Estimated by a model fitted to DFT

| compound | symmetry | case | method | remark | result |
|---|---|---|---|---|---|
| SiC | P63mc | W migration by the vacancy mechanism, 4H, on Si's site, paired with a vacancy of Si, charge +3 | ML-HSE06 | - | migration barrier 5.33 eV |
| Ga₂O₃ | #12 | Ptᵢ diffusion, β-phase, charge state +4 | estimated HSE06 | - | migration barrier 1.62 eV |
| tetragonal TiSrO₃ | #140 | Cu interstitial complexed with a S atom occupying an O lattice site | ML-estimated HSE06 | shallow levels aren't counted | transition level above valence band (+2/+1) 1.6 eV |
| ZnGaInO₄ | #10 | Sn atom occupying a Ga lattice site complexed with a Mg atom occupying an In lattice site, ordered arrangement of the alloy atoms | surrogate HSE06 | - | binding energy (positive if they attract) (Fermi level at the valence band's top) -0.04 eV |
| La2O3 | P-3m1 | Pd migration by the interstitial mechanism, hexagonal, charge +2 | ML-estimated r2SCAN | - | migration barrier 1.5 eV |
| alpha-quartz SiO₂ | #154 | Se atom occupying an O lattice site complexed with a C atom occupying a Si lattice site | ML-estimated HSE06 | - | binding energy (positive if they attract) (C_Si(0) + Se_O(+1) → C_Si–Se_O(+1)) 1.51 eV |
| monoclinic HfO₂ | - | Mg atom occupying a Hf lattice site complexed with an Ag atom occupying a Hf lattice site | surrogate HSE06 | shallow levels aren't counted | transition level above valence band (+1/0) 0.48 eV |
| diamond cubic Si | Fd-3m | interstitial Cr next to interstitial Mn | surrogate HSE06 | - | binding energy (positive if they attract) (Fermi level at the valence band's top) -0.06 eV |
| wurtzite ZnO | - | Mn interstitial complexed with a C atom occupying a Zn lattice site | estimated HSE06 | shallow levels aren't counted | transition level above valence band (+1/0) 2.35 eV |
| HfSiO4 | I41/amd | B on Hf's site next to C on Si's site | estimated HSE06 | shallow levels aren't counted | transition level above valence band (+1/0) 1 eV |
| ordered Hf₀.₅Zr₀.₅O₂ | #7 | Srᵢ diffusion, ordered ferroelectric, charge state +2 | ML-r2SCAN | - | migration barrier 2.06 eV |
| GaN | #186 | Bᵢ diffusion, wurtzite, charge state -1 | ML-predicted r2SCAN | - | migration barrier 1.78 eV |
| w-AlN | - | I atom occupying a N lattice site complexed with a C atom occupying a N lattice site | ML-predicted HSE06 | - | binding energy (positive if they attract) (Fermi level at the valence band's top) -1.06 eV |
| molybdenite (MoS₂) | #194 | P atom occupying a S lattice site complexed with an Al atom occupying a Mo lattice site | surrogate HSE06 | - | binding energy (positive if they attract) (between neutral defects) 0.5 eV |
| cubic CeO₂ | - | Fe interstitial complexed with a Co interstitial | ML-estimated HSE06 | shallow levels aren't counted | transition level above valence band (+3/+2) 2.29 eV |
| monoclinic ZrO2 | P21/c | vacancy of O next to interstitial Co | surrogate HSE06 | - | binding energy (positive if they attract) (v_O(+1) + Co_i(0) → v_O–Co_i(+1)) 1.01 eV |
| zinc-blende GaSb | #216 | missing Ga atom complexed with a Na atom occupying a Ga lattice site | estimated HSE06 | - | binding energy (positive if they attract) (Na_Ga(-2) + v_Ga(-1) → Na_Ga–v_Ga(-3)) 0.19 eV |
| diamond-cubic Ge | Fd-3m | P on Ge's site next to interstitial Li | ML-predicted HSE06 | - | binding energy (positive if they attract) (P_Ge(+1) + Li_i(+1) → P_Ge–Li_i(+2)) -0.38 eV |
| anatase TiO2 | I41/amd | Ge on Ti's site next to interstitial F | surrogate HSE06 | - | binding energy (positive if they attract) (Ge_Ti(0) + F_i(0) → Ge_Ti–F_i(0)) 0.03 eV |
| alpha-Al₂O₃ | - | Cr interstitial complexed with a Co interstitial | surrogate HSE06 | shallow levels aren't counted | transition level above valence band (+6/+5) 0.16 eV |
| ZrSiO₄ | #141 | Sbᵢ diffusion, zircon-type, charge state +5 | estimated r2SCAN | - | migration barrier 1.77 eV |
| cubic Y2O3 | Ia-3 | P on O's site next to P on Y's site | estimated HSE06 | - | binding energy (positive if they attract) (P_O(-1) + P_Y(0) → P_O–P_Y(-1)) 1.87 eV |
| α-SnO | P4/nmm | As on O's site next to Mn on Sn's site | ML-predicted HSE06 | shallow levels aren't counted | transition level above valence band (+1/0) 0.05 eV |
| InP | #216 | diffusion of the S_{P}-v_{P} complex, zinc-blende, charge state -2 | ML-predicted r2SCAN | - | migration barrier 2.44 eV |
| tetragonal rutile SnO₂ | - | Ta atom occupying a Sn lattice site complexed with a C atom occupying an O lattice site | ML-HSE06 | - | binding energy (positive if they attract) (between neutral defects) 1.17 eV |
| BAs | #216 | interstitial vanadium diffusion, zinc-blende, charge state +4 | ML-predicted r2SCAN | - | migration barrier 2.37 eV |
| C | #227 | diffusion of the O_{C}-v_{C} complex, diamond-cubic, charge state -1 | ML-estimated r2SCAN | - | migration barrier 6.03 eV |
| In₂O₃ | #206 | diffusion of the P_{O}-v_{O} complex, bixbyite, charge state -1 | ML-r2SCAN | - | migration barrier 2.79 eV |
| zinc-blende BN | - | Li interstitial complexed with a Cl atom occupying a N lattice site | ML-predicted HSE06 | shallow levels aren't counted | transition level above valence band (+3/+1) 3.22 eV |
| 2H-WS2 | P63/mmc | Fe on W's site next to interstitial H | estimated HSE06 | - | binding energy (positive if they attract) (Fe_W(0) + H_i(+1) → Fe_W–H_i(+1)) 0.33 eV |